{"formula": "Si-terminated Ti₃SiC₂ (0001) (312 MAX type) covered by Cu (111)", "xc": "ML-r2SCAN+rVV10", "remark": "this method failed a lab check", "work of separation [J/m²]": 3.4}
{"formula": "a-Nb₀.₄₁Zn₀.₂₃La₀.₁₉Ti₀.₁₇O₁.₈₈", "xc": "ML-r2SCAN with HSE06's shift", "remark": "a learned potential made the glass; this method failed a lab check", "estimated Tauc gap [eV]": 4.3}